Cs13RbBa2SbF21 (space group Cmcm)
functional: ML-DD-r2SCANH with spin-orbit coupling
estimated bandgap: 7.1 eV

melt-quenched amorphous Si0.62Zr0.16P0.12La0.1O2.01
functional: ML-r2SCAN+rVV10
remark: a learned potential made the glass
Young modulus: 66 GPa

C18H48GeSi3Mn (space group R3)
functional: ML-r2SCAN+rVV10
effective mass of electrons: 2.1 m_0

Tl (10-10)–HfSe2 monolayer interface
functional: ML-r2SCAN+rVV10 with HSE06 band edges
remark: this method failed a lab check
E_c − E_F at the interface: 0.2 eV

amorphous SiO2 with a MnV overlayer
functional: ML-r²SCAN
remark: a learned potential made the glass; this method failed a lab check
effective metal work function: 4.0 eV

β-In0.5Ga1.5O3/β-Al0.75In0.25GaO3 on β-Al0.5In0.25Ga1.25O3(010)
functional: an ML model of a dielectric-dependent hybrid + spin-orbit coupling
remark: this method failed a lab check
E_c(β-Al0.75In0.25GaO3) - E_c(β-In0.5Ga1.5O3): 1.0 eV

Ta5Rh4Pt (space group P4/mmm), neutral Rh vacancy, Rh-rich
functional: ML-r²SCAN
energy of formation: 3.1 eV

Y2AsN (space group Pnma)
functional: ML-r²SCAN
shear modulus: 50 GPa